Estimates from a network trained on simulations for known or invented materials (not simulated directly).

ML-r2SCAN+U run on Sc2Ni2O5 (Cmcm, No. 63) finished: m_e* = 3.2 m_e
ML-r2SCAN+U+rVV10 run on Mn2Gd2LiHO6 (P-1, No. 2) finished: formation energy from the elements = -2.65 eV per atom
ML-r2SCAN+rVV10 run on Ca8LiAs15Sb16 (Pmmm, No. 47) finished: compression modulus = 48.3 GPa
an ML model of a learned potential run on amorphous Ti56Si44 oxynitride with 20% N finished: density (d) = 3.39 g/cm^3
ML-r2SCAN meta-GGA run on Bi2MnMg6 (P-62m, No. 189) finished: G = 18.7 GPa
ML-HSE06 + spin-orbit coupling run on In0.0625Al0.125Ga0.8125N/Ga0.8125In0.1875N heterojunction on ZnO(10−10) (remark: this method failed a lab check) finished: barrier height for holes going from the first layer to the second layer = -0.19 eV
ML-r2SCAN+rVV10 run on a-Y8Se50P42 (remark: a learned potential made the glass) finished: mass per unit volume = 3.77 g/cm^3
ML-r2SCAN meta-GGA run on crystalline V3WN4 on amorphous HfO2 with 4.5 O/nm² between them (remark: a learned potential made the glass; this method failed a lab check) finished: effective work function = 5.24 eV